Ga0.9Ta0.1O1.6 gate dielectric on 1L-MoS2 by ML-r2SCAN with hybrid band edges (remark: a learned potential made the glass; this method failed a lab check) → conduction band offset (Ga0.9Ta0.1O1.6 minus MoS2) 0.46 eV
TiO1.22N0.52 gate dielectric on GaSb by ML-r2SCAN with hybrid band edges (remark: a learned potential made the glass; this method failed a lab check) → conduction band offset (Ti1O1.22N0.52 minus GaSb) 0.47 eV
Pr0.8Ge0.2O1.6 gate dielectric on 1L-MoTe2 by ML-r2SCAN with hybrid band edges (remark: a learned potential made the glass; this method failed a lab check; 4f levels left out) → conduction band offset (Pr0.8Ge0.2O1.6 minus MoTe2) 2.78 eV
Dy0.9Ti0.1O1.55 gate dielectric on InGaSb2 by ML-r2SCAN with hybrid band edges (remark: a learned potential made the glass; this method failed a lab check; 4f levels left out) → conduction band offset (Dy0.9Ti0.1O1.55 minus InGaSb2) 2.75 eV
Y0.7Al0.3O1.09N0.27 gate dielectric on GaN by ML-r2SCAN with hybrid band edges (remark: a learned potential made the glass; this method failed a lab check) → conduction band offset (Y0.7Al0.3O1.09N0.27 minus GaN) 1.36 eV
P0.5Mg0.5O0.91N0.23 gate dielectric on 4H-SiC by ML-r2SCAN with hybrid band edges (remark: a learned potential made the glass; this method failed a lab check) → conduction band offset (P0.5Mg0.5O0.91N0.23 minus 4H-SiC) 2.32 eV
B0.5Si0.5N1.17 gate dielectric on 1L-MoTe2 by ML-r2SCAN with hybrid band edges (remark: a learned potential made the glass; this method failed a lab check) → conduction band offset (B0.5Si0.5N1.17 minus MoTe2) 1.67 eV
La0.7Sc0.3O1.5 gate dielectric on Si by ML-r2SCAN with hybrid band edges (remark: a learned potential made the glass; this method failed a lab check) → conduction band offset (La0.7Sc0.3O1.5 minus Si) 1.82 eV
amorphous Lu0.8Hf0.2O1.6 on AlGaAs2 by ML-r2SCAN with hybrid band edges (remark: a learned potential made the glass; this method failed a lab check) → conduction band offset (Lu0.8Hf0.2O1.6 minus AlGaAs2) 1.22 eV
Y0.5Zr0.5O1.5N0.17 gate dielectric on In2AsP by ML-r2SCAN with hybrid band edges (remark: a learned potential made the glass; this method failed a lab check) → conduction band offset (Y0.5Zr0.5O1.5N0.17 minus In2AsP) 2.55 eV
amorphous Zr0.7Pr0.3O1.13N0.48 on 4H-SiC by ML-r2SCAN with hybrid band edges (remark: a learned potential made the glass; this method failed a lab check; 4f levels left out) → conduction band offset (Zr0.7Pr0.3O1.13N0.48 minus 4H-SiC) -0.20 eV
amorphous Al0.8Ta0.2O1.7 on InGaAs2 by ML-r2SCAN with hybrid band edges (remark: a learned potential made the glass; this method failed a lab check) → conduction band offset (Al0.8Ta0.2O1.7 minus InGaAs2) 2.97 eV
amorphous Ho0.9Al0.1O1.5 on Ge by ML-r2SCAN with hybrid band edges (remark: a learned potential made the glass; this method failed a lab check; 4f levels left out) → conduction band offset (Ho0.9Al0.1O1.5 minus Ge) 2.58 eV
amorphous Ta2Ti2O9 on 4H-SiC by ML-r2SCAN with hybrid band edges (remark: a learned potential made the glass; this method failed a lab check) → conduction band offset (Ta2Ti2O9 minus 4H-SiC) -0.04 eV
amorphous Ti0.6Ga0.4O1.31N0.33 on monolayer MoSe2 by ML-r2SCAN with hybrid band edges (remark: a learned potential made the glass; this method failed a lab check) → conduction band offset (Ti0.6Ga0.4O1.31N0.33 minus MoSe2) 0.38 eV
Mg0.7Sn0.3O1.6N0.4 gate dielectric on GaN by ML-r2SCAN with hybrid band edges (remark: a learned potential made the glass; this method failed a lab check) → conduction band offset (Mg0.7Sn0.3O1.6N0.4 minus GaN) -0.09 eV
Ta0.9Nb0.1O2.14N0.24 gate dielectric on 4H-SiC by ML-r2SCAN with hybrid band edges (remark: a learned potential made the glass; this method failed a lab check) → conduction band offset (Ta0.9Nb0.1O2.14N0.24 minus 4H-SiC) 0.03 eV
Nb2Zr2S9 gate dielectric on Si by ML-r2SCAN with hybrid band edges, after melting in r2SCAN (remark: this method failed a lab check) → conduction band offset (Nb2Zr2S9 minus Si) 0.67 eV
Mg0.7Hf0.3O1.3 gate dielectric on Si by ML-r2SCAN with hybrid band edges (remark: a learned potential made the glass; this method failed a lab check) → conduction band offset (Mg0.7Hf0.3O1.3 minus Si) 1.55 eV
TaO2.14P0.24 gate dielectric on 4H-SiC by ML-r2SCAN with hybrid band edges (remark: a learned potential made the glass; this method failed a lab check) → conduction band offset (Ta1O2.14P0.24 minus 4H-SiC) 0.45 eV
In0.8Mg0.2O1.4 gate dielectric on GaN by ML-r2SCAN with hybrid band edges (remark: a learned potential made the glass; this method failed a lab check) → conduction band offset (In0.8Mg0.2O1.4 minus GaN) -1.44 eV
Mg0.9P0.1O1.15 gate dielectric on 4H-SiC by ML-r2SCAN with hybrid band edges (remark: a learned potential made the glass; this method failed a lab check) → conduction band offset (Mg0.9P0.1O1.15 minus 4H-SiC) 0.38 eV
Ge0.8Tb0.2O1.9 gate dielectric on GaN by ML-r2SCAN with hybrid band edges (remark: a learned potential made the glass; this method failed a lab check; 4f levels left out) → conduction band offset (Ge0.8Tb0.2O1.9 minus GaN) 1.12 eV
Nb0.6Ba0.4O1.9 gate dielectric on 1L-MoS2 by ML-r2SCAN with hybrid band edges (remark: a learned potential made the glass; this method failed a lab check) → conduction band offset (Nb0.6Ba0.4O1.9 minus MoS2) 2.32 eV
Hf0.7Ta0.3O2.15 gate dielectric on 1L-WSe2 by ML-r2SCAN with hybrid band edges (remark: a learned potential made the glass; this method failed a lab check) → conduction band offset (Hf0.7Ta0.3O2.15 minus WSe2) 1.02 eV
Mg0.8Nb0.2O1.11N0.12 gate dielectric on Ge by ML-r2SCAN with hybrid band edges (remark: a learned potential made the glass; this method failed a lab check) → conduction band offset (Mg0.8Nb0.2O1.11N0.12 minus Ge) 2.15 eV
Y0.8Hf0.2O1.6 gate dielectric on Si by ML-r2SCAN with hybrid band edges (remark: a learned potential made the glass; this method failed a lab check) → conduction band offset (Y0.8Hf0.2O1.6 minus Si) 1.65 eV
amorphous Sn0.9Y0.1O1.95 on GaN by ML-r2SCAN with hybrid band edges (remark: a learned potential made the glass; this method failed a lab check) → conduction band offset (Sn0.9Y0.1O1.95 minus GaN) -1.04 eV
Al0.9Nd0.1O0.91N0.39 gate dielectric on 1L-MoS2 by ML-r2SCAN with hybrid band edges (remark: a learned potential made the glass; this method failed a lab check; 4f levels left out) → conduction band offset (Al0.9Nd0.1O0.91N0.39 minus MoS2) 2.26 eV
TbHoO3 gate dielectric on 4H-SiC by ML-r2SCAN with hybrid band edges (remark: a learned potential made the glass; this method failed a lab check; 4f levels left out) → conduction band offset (TbHoO3 minus 4H-SiC) -0.23 eV
amorphous Zr0.9Ta0.1O2.05 on 4H-SiC by ML-r2SCAN with hybrid band edges (remark: a learned potential made the glass; this method failed a lab check) → conduction band offset (Zr0.9Ta0.1O2.05 minus 4H-SiC) 0.30 eV
Ge0.6Si0.4O1.71N0.19 gate dielectric on GaN by ML-r2SCAN with hybrid band edges (remark: a learned potential made the glass; this method failed a lab check) → conduction band offset (Ge0.6Si0.4O1.71N0.19 minus GaN) 1.70 eV